Machine-learning estimates, not calculations

At the ML-predicted r2SCAN+rVV10 level, TiAl(101) on a Ti5Si3(0001) substrate shows an ideal work of separation (W_sep) of 3.54 J/m^2. At the ML-predicted r2SCAN+rVV10 level, Mg(0001)/C-ended WC(0001) (tungsten carbide type) (remark: this method has passed no lab check, and failed one on pairs that react) shows a separation work of 4.39 J/m^2. At the ML-predicted r2SCAN+rVV10 level, orthorhombic BaTiO3(010) on a MgAl2O4(110) substrate shows an ideal work of separation (W_sep) of 2.66 J/m^2. According to ML-predicted r2SCAN+rVV10, TiSi2(001) [Fddd] on an In6WO12(0001) substrate (remark: this method failed a lab check: work of separation) has an ideal work of separation (W_sep) of 1.79 J/m^2. At the ML-predicted r2SCAN+rVV10 level, Fm-3m Ir(111) on R-3m RbSmO2(0001) (remark: this method failed a lab check: work of separation) shows an ideal work of separation (W_sep) of 0.63 J/m^2. At the ML-predicted r2SCAN+rVV10 level, TaO2(100) on a TiGa3(001) substrate shows an ideal work of separation (W_sep) of 1.8 J/m^2. At the ML-predicted r2SCAN+rVV10 level, ThRh3(100) on a Pt(100) substrate shows an ideal work of separation (W_sep) of 4.59 J/m^2. According to ML-predicted r2SCAN+rVV10, Be(0001)/TaN-ended TaN(10−11) (tungsten carbide structure) (remark: this method has passed no lab check, and failed one on pairs that react) has a separation work of 3.37 J/m^2. According to ML-predicted r2SCAN+rVV10, IrGe(011) on a TaO2(110) substrate has an ideal work of separation (W_sep) of 1.29 J/m^2. At the ML-predicted r2SCAN+rVV10 level, MoGe2(001) on an In(001) substrate shows an ideal work of separation (W_sep) of 2.34 J/m^2. According to ML-predicted r2SCAN+rVV10, NiB(010) on a Cs(110) substrate has an ideal work of separation (W_sep) of 0.93 J/m^2. At the ML-predicted r2SCAN+rVV10 level, Mg(0001) on N-ended TaN(10−12) (tungsten carbide structure) (remark: this method has passed no lab check, and failed one on pairs that react) shows a separation work of 2.3 J/m^2. According to ML-predicted r2SCAN+rVV10, Zr5Si3(0001) on a NiSi2(111) substrate has an ideal work of separation (W_sep) of 3.35 J/m^2. According to ML-predicted r2SCAN+rVV10, Pm-3m VRh3(110) on R3c BiAlO3(11-20) (remark: this method failed a lab check: work of separation) has an ideal work of separation (W_sep) of 3.38 J/m^2. At the ML-predicted r2SCAN+rVV10 level, Ba(110)/PtCoO2(11−20) (delafossite type) (remark: this method has passed no lab check, and failed one on pairs that react) shows a separation work of 2.52 J/m^2. At the ML-predicted r2SCAN+rVV10 level, P63/mmc BaNiO3(11-20) on R-3c AlF3(01-12) shows an ideal work of separation (W_sep) of 2.11 J/m^2. At the ML-predicted r2SCAN+rVV10 level, CuPd(110)/BaO(001) (rock salt type) (remark: this method failed a lab check: a work of adhesion's change between two substrates) shows a separation work of 1.02 J/m^2. According to ML-predicted r2SCAN+rVV10, Pm-3m YbPd(110) on I4/m Ta4N5(001) has an ideal work of separation (W_sep) of 2.03 J/m^2. According to ML-predicted r2SCAN+rVV10, Pd(100) on an AlInN2(100) [wurtzite (11-20)] substrate (remark: this method failed a lab check: work of separation) has an ideal work of separation (W_sep) of 2.55 J/m^2. At the ML-predicted r2SCAN+rVV10 level, Ni3Ge(110) on a HfO2(010) [Pbca] substrate (remark: this method failed a lab check: work of separation) shows an ideal work of separation (W_sep) of 2.02 J/m^2. According to ML-predicted r2SCAN+rVV10, Cr(110) on CaMoO4(001) (scheelite structure) (remark: this method failed a lab check: a work of adhesion's change between two substrates) has a separation work of 1.86 J/m^2. According to ML-predicted r2SCAN+rVV10, P4/mmm CoPt(001) on Pnma LaFeO3(100) (remark: this method failed a lab check: work of separation) has an ideal work of separation (W_sep) of 1.97 J/m^2. At the ML-predicted r2SCAN+rVV10 level, ZrC(100) on a Si(111) substrate (remark: this method failed a lab check: work of separation) shows an ideal work of separation (W_sep) of 2.85 J/m^2. At the ML-predicted r2SCAN+rVV10 level, Cmcm ZrSi2(001) on Im-3m W(100) shows an ideal work of separation (W_sep) of 4.87 J/m^2.